Estimated by a model fitted to DFT

At the estimated r²SCAN+rVV10 level, P4/mmm Sr2Nb5O9(001) on Fm-3m Ag(111) shows a work of separation of 1.15 J/m².
According to estimated r²SCAN+rVV10, the Li-terminated LiAlO2(101)–Mo(110) interface (remark: this method failed a lab check: a work of adhesion's change between two substrates) has a work of separation of 0.9 J/m².
At the estimated r²SCAN+rVV10 level, cubic V3Sb(111)/hexagonal Re(0001) shows a work of separation of 4.62 J/m².
According to estimated r²SCAN+rVV10, the OsO2(110)–NiAl(110) interface (remark: this method has passed no lab check, and failed one on pairs that react) has a work of separation of 2.54 J/m².
At the estimated r²SCAN+rVV10 level, body-centered cubic Na(100)/cubic Fe(110) shows a work of separation of 1.4 J/m².
According to estimated r²SCAN+rVV10, β-Co(110)/cubic YMg(110) has a work of separation of 3.04 J/m².
According to estimated r²SCAN+rVV10, the Ta-terminated ε-TaN-structured TaN(0001)–Nb(110) interface (remark: this method has passed no lab check, and failed one on pairs that react) has a work of separation of 5.37 J/m².
At the estimated r²SCAN+rVV10 level, tetragonal ZrAl3(001)/TiSi2(001) (Fddd) shows a work of separation of 2.92 J/m².
According to estimated r²SCAN+rVV10, the V-terminated V3Si(001)–Fe(110) interface (remark: this method has passed no lab check, and failed one on pairs that react) has a work of separation of 4.94 J/m².
At the estimated r²SCAN+rVV10 level, tetragonal InGaP2(100) [zincblende (110)]/cubic Cu3TaSe4(110) shows a work of separation of 0.83 J/m².
According to estimated r²SCAN+rVV10, tetragonal TaAs(001)/cubic HfRu(110) has a work of separation of 4.14 J/m².
According to estimated r²SCAN+rVV10, hexagonal Ti(10-10)/cubic YSe(100) has a work of separation of 2.08 J/m².
At the estimated r²SCAN+rVV10 level, CuAu(101) on HfSiO4(100) (zircon structure) (remark: this method failed a lab check: a work of adhesion's change between two substrates) shows a work of separation of 0.73 J/m².
At the estimated r²SCAN+rVV10 level, cubic LuMg(110)/cubic TiC(100) shows a work of separation of 2.92 J/m².
At the estimated r²SCAN+rVV10 level, D0a Cu3Al(100)/α-Ga(001) shows a work of separation of 2.14 J/m².
According to estimated r²SCAN+rVV10, I4/mmm TiGa3(001) on Pm-3m RuAl(111) has a work of separation of 4.72 J/m².
At the estimated r²SCAN+rVV10 level, monoclinic Pt3Si(11-1)/hexagonal MoC(11-20) shows a work of separation of 4.46 J/m².
According to estimated r²SCAN+rVV10, tetragonal Ti5Si4(001)/body-centered cubic Li(100) has a work of separation of 1.97 J/m².
According to estimated r²SCAN+rVV10, Fm-3m Ag(100) on P-3m1 SrMg2As2(10-11) (remark: this method failed a lab check: work of separation) has a work of separation of 1 J/m².
At the estimated r²SCAN+rVV10 level, cubic K2Pt(111)/hexagonal GaS(0001) shows a work of separation of 0.28 J/m².
According to estimated r²SCAN+rVV10, B1 HoAs(100)/B2 LiTl(110) has a work of separation of 0.98 J/m².
According to estimated r²SCAN+rVV10, hexagonal HfB2(0001)/hexagonal Be(0001) has a work of separation of 4.34 J/m².
At the estimated r²SCAN+rVV10 level, tetragonal CoPt(101)/cubic ZnGa2O4(110) (remark: this method failed a lab check: work of separation) shows a work of separation of 1.18 J/m².
At the estimated r²SCAN+rVV10 level, cubic ScN(100)/stannite-type Cu2CdGeTe4(001) shows a work of separation of 0.94 J/m².